Learned estimates of DFT results for materials that may not exist (not simulated directly):

| compound | symmetry | system | functional | result |
|---|---|---|---|---|
| Pm-3m KTaO3(110) on Pnma SrZnO2(001) | - | - | ML-r²SCAN+rVV10 with HSE06 band edges | valence offset (film less substrate) -0.62 eV |
| SnSrB2S6(0001) | R-3, No. 148 | from the bulk band edges | ML-HSE | ionization potential 6.51 eV |
| Zn2GeN2 | C2/m | (100) surface | ML-r²SCAN | work function 4.43 eV |
| Pd4IrCo3 | R-3m, No. 166 | neutral Ir-site vacancy (V_Ir), Ir-rich limit | ML-r²SCAN | formation energy 1.03 eV |